Surrogate-model predictions for real and hypothetical materials

- As2S6O21 [P-1], (011) surface: ML-r2SCAN+rVV10 filled surface states above valence top 0.349 eV
- La10Y3Mg3Ti [P63mc]: ML-r2SCAN interband ε2 (5 eV) 3.77
- SrNbWO6 [Pmm2]: ML-r2SCAN interband ε2 (1 eV) 1.08
- C2Ru3Ir [P4/mmm]: ML-r2SCAN reflectance (450 nm) 61.0 %
- Rb2LaNpSe4 [P2/m]: ML-r2SCAN+rVV10 distance to the next valence band of its spin 0.119 eV
- TcAl3O8 [P2_1]: ML-HSE06 predicted least direct gap 2.28 eV
- HgSrAsBr [Pm]: ML-r2SCAN+rVV10 cohesive energy with spin-orbit coupling 3.01 eV/atom
- Zn2InPt6 [C2/m]: ML-r2SCAN formation energy with spin-orbit coupling -0.37 eV/atom
- Ti11Zn3Te16Pd3Pt5 [I-4m2]: ML-r2SCAN minimum lattice thermal conductivity 0.558 W/(m K)
- Sr16Ga13Ge5Pt12 [Pmm2]: ML-r2SCAN absorption of a small sphere in water (400 to 700 nm) 20.2 μm²/μm³
- Ag9Au2Sb [P4/mmm]: ML-r2SCAN elastic constant (C33) 124 GPa
- Gd3IrO6 [P-4m2]: ML-r2SCAN hole mass (along c) 5.7 m_e
- Fm-3m NaCl(100) on Fm-3m RbBr(110): ML-r2SCAN+rVV10 with HSE06 band edges conduction offset (film less substrate) 0.45 eV
- Ba2Au7Ga2 [C2/m]: ML-r2SCAN states at the Fermi level 0.345 per eV per atom
- HgMgAsBr [R-3]: ML-r2SCAN+rVV10 shifted to the HSE06 gap onset of direct absorption at 10 per μm 2.95 eV
- K (110) on CrB-structured YSi (010): ML-r2SCAN+rVV10 (remark: this method failed a lab check) contact angle 0 degrees
- Al6Ga3Fe2Cu9 [P-3m1]: ML-r2SCAN lead of parallel spins over the best other order -26 meV per magnetic atom
- ZnCoSiRh [R-3m]: ML-r2SCAN interband ε2 (3 eV) 10.3
- Sr3Co2Ge7 [C2/m]: ML-r2SCAN universal anisotropy index 0.39
- Cd5CrS6 [C2/m]: ML-r2SCAN mean field temperature 38 K
- BiBr3 [P-31m], at 300 K: ML-r2SCAN+rVV10 lattice thermal conductivity 0.58 W/(m K)
- Ca5P3 [P63/mcm]: ML-r2SCAN interband ε2 (0.75 eV) 1.24
- KBi2RhO6 [R3]: ML-r2SCAN shifted to the HSE06 gap refractive index at 589 nm (along c) 2.21
- C5H4CuN3O [Pnma]: ML-r2SCAN+rVV10 Debye temperature of the mean phonon frequency 1850 K